Machine-learning estimates, not calculations

ML-DFT-HSE06 run on zinc-blende ZnSe (F-43m), Cu on Zn's site next to Si on Zn's site finished: pairing energy for neutral defects (positive means attraction) = 1.98 eV
ML-predicted DFT-HSE06 run on monoclinic HfO2 (#14), O vacancy next to an interstitial Li atom (remark: shallow levels aren't counted) finished: (+/0) level relative to the valence band maximum = 4.76 eV
surrogate DFT-HSE06 run on wurtzite BeO (#186), migration of the Ti interstitial, q = +2 finished: migration barrier = 1.51 eV
estimated DFT-HSE06 run on β-Si3N4, Si-site Sc next to Si-site Zn finished: pairing energy for (Sc_Si–Zn_Si)²⁻ from Sc_Si⁻ + Zn_Si⁻ (positive means attraction) = -0.25 eV
ML-predicted DFT-HSE06 run on h-BN (P63/mmc), Na on B's site next to S on N's site finished: pairing energy for (Na_B–S_N)⁰ from Na_B⁻ + S_N⁺ (positive means attraction) = 2.64 eV
estimated DFT-HSE06 run on theta-Al2O3 (C2/m), In on Al's site next to In on Al's site finished: pairing energy for p-type limit, EF = Ev (positive means attraction) = 0.02 eV
ML-estimated DFT-r2SCAN run on InP (F-43m), Ru migration by the interstitial mechanism, zinc-blende, charge 0 finished: migration barrier = 0.98 eV
estimated DFT-HSE06 run on cubic GaAs, Ga-site Ag next to Ga-site Ca finished: pairing energy for neutral defects (positive means attraction) = 0.24 eV
ML-predicted DFT-HSE06 run on 4H-SiC, Si-site Pt next to C-site Sn (remark: shallow levels aren't counted) finished: (-/2-) level relative to the valence band maximum = 2.62 eV
ML-estimated DFT-HSE06 run on tetragonal SrTiO3, Sr-site Cd next to Ti-site Fe finished: pairing energy for neutral defects (positive means attraction) = 0.02 eV
surrogate DFT-HSE06 run on tetragonal rutile SnO2, Sn-site In next to Sn-site Re (remark: shallow levels aren't counted) finished: (2+/+) level relative to the valence band maximum = 2.08 eV
ML-predicted DFT-HSE06 run on wurtzite AlN, interstitial H atom next to an interstitial Mn atom (remark: shallow levels aren't counted) finished: (+/0) level's depth below the conduction band minimum = 2.54 eV
estimated DFT-r2SCAN run on ordered zinc blende Si0.5Ge0.5 (#216), migration of the Ni interstitial, q = +2 finished: migration barrier = 0.65 eV
surrogate DFT-HSE06 run on SnO (P4/nmm), As migration by the vacancy mechanism, tetragonal, on O's site, paired with a vacancy of O, charge +1 finished: migration barrier = 1.81 eV
ML-predicted DFT-HSE06 run on wurtzite ZnO (P63mc), Re on Zn's site next to a vacancy of Zn finished: pairing energy for EF = Ev + Eg/2 (positive means attraction) = 2.98 eV
ML-predicted DFT-HSE06 run on wurtzite GaN, N-site F next to Ga-site Sr finished: pairing energy for (F_N–Sr_Ga)⁻ from F_N⁰ + Sr_Ga⁻ (positive means attraction) = 1.27 eV
estimated DFT-HSE06 run on β-Ga2O3 (#12), Ga-site Si next to Ga-site W finished: pairing energy for (Si_Ga–W_Ga)⁴⁺ from Si_Ga⁺ + W_Ga³⁺ (positive means attraction) = -0.83 eV
ML-DFT-HSE06 run on MgO (Fm-3m), Ga on O's site next to interstitial C finished: pairing energy for EF = Ev + Eg/2 (positive means attraction) = 2.49 eV
ML-estimated DFT-HSE06 run on InGaZnO4 (P2/m), B on Ga's site next to W on In's site, an ordered alloy finished: pairing energy for neutral defects (positive means attraction) = 0.08 eV
ML-predicted DFT-HSE06 run on cubic diamond (C), substitutional Ge dopant next to an interstitial Ni atom (remark: shallow levels aren't counted) finished: (0/-) level relative to the valence band maximum = 4.25 eV
surrogate DFT-HSE06 run on rutile (TiO2), O-site C next to Ti-site K finished: pairing energy for Fermi level at the host's own trapped hole's level (positive means attraction) = 0.71 eV
ML-estimated DFT-r2SCAN run on garnet Y3Al5O12 (#230), O-vacancy-assisted migration of O-site As, q = +3 finished: migration barrier = 1.93 eV
estimated DFT-HSE06 run on zircon-type ZrSiO4, interstitial Co atom next to an interstitial Mn atom finished: pairing energy for (Co_i–Mn_i)²⁺ from Co_i⁺ + Mn_i⁺ (positive means attraction) = 0.19 eV
estimated DFT-HSE06 run on 2H-WS2 (P63/mmc), Ga on S's site next to interstitial Cr (remark: shallow levels aren't counted) finished: (+/0) level relative to the valence band maximum = 0.47 eV
ML-DFT-HSE06 run on alpha-quartz SiO2, interstitial F atom next to an interstitial Li atom finished: pairing energy for (F_i–Li_i)⁰ from F_i⁻ + Li_i⁺ (positive means attraction) = 1.49 eV
ML-DFT-HSE06 run on ZnTe (#216), Zn vacancy next to a Zn vacancy finished: pairing energy for neutral defects (positive means attraction) = 0.98 eV
ML-predicted DFT-HSE06 run on HfSiO4 (I41/amd), N migration by the interstitial mechanism, zircon-type, charge +1 finished: migration barrier = 2.18 eV
ML-predicted DFT-HSE06 run on ordered Hf0.5Zr0.5O2 (#7), Zr-site Al next to an O vacancy, ordered mixed crystal finished: pairing energy for (Al_Zr–V_O)⁺ from Al_Zr⁻ + V_O²⁺ (positive means attraction) = 1.18 eV
ML-predicted DFT-HSE06 run on alpha-quartz GeO2 (#152), Ge-site Cd next to an interstitial H atom finished: pairing energy for EF = Ev + Eg/2 (positive means attraction) = 2.41 eV
ML-DFT-HSE06 run on 2H-WSe2, W-site Fe next to W-site La (remark: shallow levels aren't counted) finished: (+/0) level's depth below the conduction band minimum = 1.26 eV
ML-estimated DFT-HSE06 run on monoclinic ZrO2, Zr-site In next to an interstitial vanadium atom (remark: shallow levels aren't counted) finished: (3+/2+) level relative to the valence band maximum = 0.06 eV
ML-predicted DFT-HSE06 run on bixbyite In2O3 (Ia-3), Be on In's site next to N on O's site finished: pairing energy for neutral defects (positive means attraction) = 1.45 eV